| Crystal | Theory | Remark | Unrelaxed work of separation [J/m²] |
|---|---|---|---|
| Co3Ni electrode on HfO2, with 2 O/nm² at the interface | ML-DFT-r2SCAN | a learned potential made the glass | 2.31 |
| crystalline Nb3Mo on amorphous Al2O3 | ML-DFT-r2SCAN | a learned potential made the glass | 2.82 |
| TaTi electrode on HfO2, with 7 O/nm² at the interface | ML-DFT-r2SCAN | a learned potential made the glass | 3.21 |
| Al3Ru electrode on Al2O3 | ML-DFT-r2SCAN | a learned potential made the glass | 1.62 |
| crystalline Ti3MoN4 on amorphous HfO2 | ML-DFT-r2SCAN | a learned potential made the glass | 1.86 |
| Be3Ta electrode on Al2O3 | ML-DFT-r2SCAN | a learned potential made the glass | 2.79 |
| Pb3V electrode on SiO2 | ML-DFT-r2SCAN | a learned potential made the glass | 0.04 |
| crystalline RuW electrode on ZrO2, with 4.5 O/nm² at the interface | ML-DFT-r2SCAN | a learned potential made the glass | 3.00 |
| Rh3Ni electrode on SiO2 | ML-DFT-r2SCAN | a learned potential made the glass | 0.69 |
| crystalline CuTa on amorphous HfO2 with 4.5 O/nm² between them | ML-DFT-r2SCAN | a learned potential made the glass | 3.49 |
| crystalline Ti3ZrC4 electrode on SiO2 | ML-DFT-r2SCAN | a learned potential made the glass | 1.09 |
| Ni3Pt electrode on Al2O3 | ML-DFT-r2SCAN | a learned potential made the glass | 1.54 |
| CrTa electrode on Al2O3 | ML-DFT-r2SCAN | a learned potential made the glass | 2.83 |
| BeRu electrode on HfSiO4 | ML-DFT-r2SCAN | a learned potential made the glass | 1.88 |
| NbSb electrode on Al2O3, with 4.5 O/nm² at the interface | ML-DFT-r2SCAN | a learned potential made the glass | 1.74 |
| crystalline IrNi electrode on HfO2, with 7 O/nm² at the interface | ML-DFT-r2SCAN | a learned potential made the glass | 1.83 |